Estimates from a network trained on simulations for known or invented materials (not simulated directly).

Task: estimate the ML-r²SCAN result for AuZn2 [I4/mcm, no. 140].
Answer: plasma frequency 7.81 eV

Task: estimate the ML-r²SCAN result for YPd3AuB [P6/mmm].
Answer: plasma frequency 4.40 eV

Q: What does ML-r²SCAN give for ZnTa3Mn4 [P4/mmm, no. 123]?
A: The plasma frequency is 3.81 eV.

Q: What does ML-r²SCAN give for YMn7Co16Al8 [I4mm, no. 107]?
A: The plasma frequency is 2.42 eV.

Q: What does ML-r2SCAN+rVV10 give for La4SnP2 [Cmcm, no. 63]?
A: The plasma frequency is 1.87 eV.

Task: estimate the ML-r²SCAN result for Sc4ZrSb2Te [P2/m].
Answer: plasma frequency 2.66 eV

Q: What does ML-r²SCAN give for TiMo2GaC2 [P6_3/mmc, no. 194]?
A: The plasma frequency is 3.51 eV.

Task: estimate the ML-r²SCAN result for LaPd2Ga7 [I4/mmm, no. 139].
Answer: plasma frequency 5.20 eV

Q: What does ML-r²SCAN give for LiY3Mg7Co6Rh [P4/mmm, no. 123]?
A: The plasma frequency is 2.64 eV.

Q: What does ML-r²SCAN give for Bi2Ti5 [R-3m]?
A: The plasma frequency is 1.85 eV.

Task: estimate the ML-r²SCAN result for PdP3 [Im-3].
Answer: plasma energy in r2SCAN 2.79 eV

Task: estimate the ML-r²SCAN result for Pd3Te2 [Ibam].
Answer: plasma frequency 4.13 eV

Task: estimate the ML-r²SCAN result for LaRh2GaSi [P4/nmm].
Answer: plasma frequency 3.99 eV

Task: estimate the ML-r2SCAN+rVV10, from the Fermi surface result for Sr8InBi5 [I-4, no. 82].
Answer: mean plasma frequency 1.14 eV

Task: estimate the ML-r²SCAN result for YNiPdSn [F-43m, no. 216].
Answer: plasma frequency 4.50 eV

Task: estimate the ML-r²SCAN result for Pd4Al4Zn [P4/nmm, no. 129].
Answer: plasma frequency 6.61 eV

Task: estimate the ML-r²SCAN result for La17Te7As4P7 [Cmmm, no. 65].
Answer: plasma frequency 2.42 eV

Task: estimate the ML-r²SCAN result for Pd3Te [P6_3/mmc, no. 194].
Answer: plasma frequency 4.51 eV

Q: What does ML-r²SCAN give for CaInGa2PdAu5 [I4/mcm, no. 140]?
A: The plasma frequency is 5.36 eV.

Q: What does ML-r²SCAN give for Sc6InFe2Po2Pd2 [R-3, no. 148]?
A: The plasma frequency is 2.15 eV.

Q: What does ML-r²SCAN give for La2Rh5Co5 [Pmmm, no. 47]?
A: The plasma frequency is 3.49 eV.

Q: What does ML-r²SCAN give for Y2Ni6BIr3 [Fmmm, no. 69]?
A: The plasma frequency is 2.99 eV.

Task: estimate the ML-r²SCAN result for Cu4AuZn3 [Pmma, no. 51].
Answer: plasma frequency 7.90 eV

Q: What does ML-r²SCAN give for Ce2NiGe3 [P6/mmm, no. 191]?
A: The plasma frequency is 1.81 eV.

Q: What does ML-r²SCAN give for La5PtPd2 [Pbam]?
A: The plasma frequency is 2.34 eV.

Q: What does ML-r²SCAN give for BaCu5Al2 [Immm, no. 71]?
A: The plasma frequency is 5.25 eV.

Task: estimate the ML-r²SCAN result for Y4FePdS2 [I-4m2].
Answer: plasma frequency 2.15 eV

Task: estimate the ML-r²SCAN result for Be6Ga8Sn [R-3, no. 148].
Answer: plasma frequency 6.07 eV

Q: What does ML-r²SCAN give for Hf6Al8Zn4NiIr3 [P4mm, no. 99]?
A: The plasma frequency is 2.80 eV.

Q: What does ML-r²SCAN give for Sc3Nb4FeRu8 [Imma]?
A: The plasma frequency is 3.27 eV.

Task: estimate the ML-r²SCAN result for Au5Mn2P [C2/c, no. 15].
Answer: plasma frequency 3.50 eV

Q: What does ML-r²SCAN give for BaPd2Zn2 [C2/m, no. 12]?
A: The plasma frequency is 4.01 eV.